According to ML-r2SCAN+U, Zn4Co3CrO10 (P21/c) has a VB1–VB2 splitting in the spin channel of the VBM of 0.011 eV.

According to ML-r2SCAN+U, NaO16Sc4Si2V (P2_1/c) has a VB1–VB2 splitting in the spin channel of the VBM of 0.005 eV.

According to ML-r2SCAN, CsSmMo$_{2}$O$_{8}$ (No. 13) has a VB1–VB2 splitting in the spin channel of the VBM of 0.008 eV.

According to ML-r2SCAN+U+rVV10, Mn3Nb3V5Co3O28 (P-1) has a VB1–VB2 splitting in the spin channel of the VBM of 0.077 eV.

At the ML-r2SCAN+U level, Ag2CoFeF6 (P-1) shows a VB1–VB2 splitting in the spin channel of the VBM of 0.529 eV.

According to ML-r2SCAN+U, Tl$_{2}$MnU$_{3}$O$_{11}$ (No. 167) has a VB1–VB2 splitting in the spin channel of the VBM of 0.039 eV.

At the ML-r2SCAN+rVV10 level, Cs2Y2PuS6 (C2/m) shows a VB1–VB2 splitting in the spin channel of the VBM of 0.033 eV.

According to ML-r2SCAN+rVV10, Ge24H22CuS4O4 (P-1) has a VB1–VB2 splitting in the spin channel of the VBM of 0.188 eV.

According to ML-r2SCAN+U, Mg$_{2}$VMoSe$_{6}$ICl$_{12}$ (No. 114) has a VB1–VB2 splitting in the spin channel of the VBM of 0.013 eV.

At the ML-r2SCAN+U level, FeV2MoO8 (P-1) shows a VB1–VB2 splitting in the spin channel of the VBM of 0.149 eV.

According to ML-r2SCAN+U, SrCaCr(PO4)2 (Pna21) has a VB1–VB2 splitting in the spin channel of the VBM of 0.000 eV.

At the ML-r2SCAN+U level, YCoF$_{7}$ (No. 14) shows a VB1–VB2 splitting in the spin channel of the VBM of 0.000 eV.

According to ML-r2SCAN+rVV10, RbKCeCl$_{6}$ (No. 163) has a VB1–VB2 splitting in the spin channel of the VBM of 0.000 eV.

According to ML-r2SCAN+rVV10, SrGdAgSe2S (Cmcm) has a VB1–VB2 splitting in the spin channel of the VBM of 0.017 eV.

According to ML-r2SCAN, MoZn(SeO$_{3}$)$_{2}$ (No. 14) has a VB1–VB2 splitting in the spin channel of the VBM of 0.006 eV.

At the ML-r2SCAN+U level, Cs2Co2FeO4 (P-1) shows a VB1–VB2 splitting in the spin channel of the VBM of 0.070 eV.